Estimates, from a fitted model

Columns: ML-estimated band gap [eV]; ML-estimated bulk modulus [GPa]; ML-estimated highest phonon frequency [cm⁻¹]; ML-estimated Young's modulus [gigapascals]; ML-estimated shear modulus [GPa]
In1.6Cu0.18Se2.82: 1.2, 34.0, 230, 40, 15.4
NaFe2BiO5: 1.8, 102, 680, 120, 48.2
Rb0.92Cs0.08SmSe2: 2.9, 36.9, 170, 55, 22.4
Ca0.9Zn2.1N2: 1.8, 132, 500, 210, 88
Cs0.7Tl0.3SbS2O8: 4.2, 24.0, 1200, 36, 14.6
Rb2HgSe2(H2S)2: 2.4, 14.9, 1900, 19, 7.2
RbPrHgSe3: 2.4, 29.1, 210, 40, 15.6
K6Ta0.7Nb3.3S25: 2.0, 19.3, 530, 28, 11.1
Tl0.1K0.9AsTe2: 1.0, 18.2, 220, 24, 9.8
Rb2Te0.98S0.02Br6: 2.0, 15.4, 210, 19, 7.3
CaZrO0.2S2.8: 2.2, 77, 440, 90, 38.7
Ge0.9Sn0.1S: 1.5, 34.1, 340, 48, 20.1
OZn(CBr)4: 3.7, 9.3, 1900, 11, 4.31
Sc2Zr0.2Ti0.8O5: 3.9, 160, 790, 210, 73
cubic Cu1.88Ni0.12O [Pn-3m]: 2.4, 117, 620, 29, 11.5
Li0.1Zn0.3Ge1.7Ga0.9N3: 3.1, 153, 840, 220, 87